Crystal	Space group	System	Method	Result
AlAu$_2$GeLa	P4/nmm, tetragonal	-	ML-r2SCAN	R(550 nm) 50.0 %
sodium persulphate (Na$_2$S$_2$O$_8$)	P$\bar{1}$, triclinic	temp. 300 K	ML-r2SCAN	phonon thermal diffusivity 0.57 mm²/s
Mg3CdTe4	P-43m	-	ML-r²SCAN+rVV10	transverse speed of sound 1.75 km s⁻¹
Al$_{15}$Ca$_{15}$Cu$_6$Ta	P$\bar{6}$m2, hexagonal	-	ML-r2SCAN	real permittivity ε′ at 633 nm -6.3
Al12In3FeCo4	P2/m	-	ML-r2SCAN	energy change from FM to the most stable non-FM ordering -6 meV per magnetic atom
LaAu10Zn2	Fmmm	-	ML-r2SCAN	figure of merit ρ$_{0λ}$ 17.9 ×10⁻¹⁶ Ω m²
Cl$_4$EuLa$_3$O$_4$	Pmm2, orthorhombic	-	ML-r2SCAN	energy separation to the next conduction band of the same spin 3.25 eV
InScTe$_3$Zn	Cmcm, orthorhombic	-	ML-r²SCAN+rVV10 shifted to the HSE06 gap	theoretical maximum power conversion efficiency of a 0.5 μm thick solar cell from direct absorption 20.5 %
Ag$_3$CsSc$_2$Te$_5$	Cmcm, orthorhombic	-	ML-r²SCAN+rVV10	B/G ratio 2.01
Ag3SbSe2S2	C2	-	ML-r²SCAN+rVV10 and r²SCAN	largest electromechanical coupling k_t² 1.99 %
Bi$_2$Ca$_4$Se	C222, orthorhombic	-	ML-r²SCAN+rVV10	vibrational free energy at 50 K 22.3 meV per atom
As$_3$Br$_{20}$Ca$_2$Na$_4$Sb	C2/c, monoclinic	-	ML-r²SCAN+rVV10 shifted to the HSE06 gap	predicted absorption threshold measured from the band-gap energy 0.077 eV
BaGa$_3$LaO$_7$	Cmm2, orthorhombic	-	ML-r2SCAN	highest polar LO phonon frequency 813 cm⁻¹
Au$_4$Cu$_3$Ga	P$\bar{1}$, triclinic	-	ML-r2SCAN	colour parameter L* 85.2
Ca$_3$F$_{10}$Hf	Cmcm, orthorhombic	-	ML-r2SCAN	C$_{44}$ 32.8 GPa
Co$_3$Ge$_2$Zr	C2/m, monoclinic	-	ML-revTPSS	DOS at E$_F$ 0.64 per eV per atom
Cl$_4$CsOV	C2, monoclinic	-	ML-r²SCAN+rVV10 shifted to the HSE06 gap	long-wavelength limit of the optical refractive index n$_∞$ 1.95
Ba$_6$PtSr$_2$Zn	Fm$\bar{3}$m, cubic	-	ML-r2SCAN	longitudinal acoustic velocity 2.51 km s⁻¹
KBaSr2NbO6	R-3c	-	ML-r2SCAN	m$_n$* parallel to the (001) plane 1.40 m0
RhTi$_5$V$_2$	Fmm2, orthorhombic	-	ML-r2SCAN	product of resistivity and electron mean free path along the most favourable axis 11.6 ×10⁻¹⁶ Ω m²
CuRh$_9$Si$_2$Zn$_4$	Immm, orthorhombic	-	ML-r2SCAN	ε$_2$^inter(1.25 eV) 24.5
Ag$_2$GeO$_6$W	R3, rhombohedral	-	ML-r2SCAN	electron polaron binding energy E$_p$ 115 meV
LiS$_4$ScZr	Imma, orthorhombic	-	ML-r2SCAN	hole effective mass along [001] 1.03 m0